Neural-network predictions:

Crystal & Functional & Remark & Work of adhesion [J m-2] \\
\hline
two-layer ZnAs$_{2}$O$_{4}$ & ML-r2SCAN+rVV10 & this method failed a lab check & 0.353 \\
two-layer ScOBr & ML-r2SCAN+rVV10 & this method failed a lab check & 0.213 \\